Neural-network predictions for possibly hypothetical materials (not calculations):

Q: What does ML-r²SCAN+rVV10 with HSE06 band edges give for Pb(111) on top of Sr-ended SrSnO3(010)?
A: The electron injection barrier is 0.58 eV.

Q: What does ML-r²SCAN+rVV10 give for tetragonal In3Na (space group P4/mmm, tetragonal)?
A: The estimated electronic band gap is 0.00 eV.

Q: What does ML-r²SCAN+rVV10 give for triclinic H24Mn2O14P10 (space group P-1, triclinic)?
A: The modulus of rigidity (G) is 7.0 GPa.

Q: What does ML-DFT-r2SCAN give for trigonal Ge2PdPt2Y (space group P-3m1, trigonal)?
A: The modulus of rigidity (G) is 41.9 GPa.

Q: What does an ML model of a dielectric-dependent hybrid+SOC give for β-Al1.5In0.25Ga0.25O3/β-Al0.75Ga1.25O3 on β-AlGaO3(001) (remark: this method failed a lab check)?
A: The valence band offset (first layer relative to the second layer) is -0.18 eV.

Task: estimate the ML-r²SCAN with HSE06 band edges result for a holmium dopant on a rhodium site in cubic Rh2Se4Zn (space group Fd-3m, cubic) (under the most favorable growth conditions for the defect) (remark: further charges may be stable).
Answer: formation energy with the Fermi level at midgap 1.32 eV

Q: What does ML-DFT-r2SCAN give for rhombohedral AlH6K2Na (space group R-3m, rhombohedral)?
A: The static relative permittivity is 7.1.

Q: What does ML-r²SCAN with HSE06 band edges give for Zr3Au on diamond(111) (remark: this method failed a lab check)?
A: The electron injection barrier is 4.01 eV.

Task: estimate the ML-r²SCAN on a learned potential's paths result for lithium vacancy migration in tetragonal lithium thioantimonate (space group I-42m, tetragonal) (ion charge: 1, path: the easiest).
Answer: migration barrier 0.52 eV

Task: estimate the ML-HSEsol result for monoclinic Ce11PoRb24Se36 (space group Cm, monoclinic).
Answer: estimated electronic band gap 1.54 eV

Task: estimate the ML-r²SCAN+rVV10 with HSE06 band edges result for Fdd2 Y3Ge5(001) on P21/c Ba3As14(001) (remark: this method failed a lab check).
Answer: electron injection barrier 0.72 eV

Q: What does ML-DFT-r2SCAN give for the (0001) surface plane of rhombohedral CsO2Tl (space group R-3m, rhombohedral) (from the bulk band edges)?
A: The ionization energy is 1.88 eV.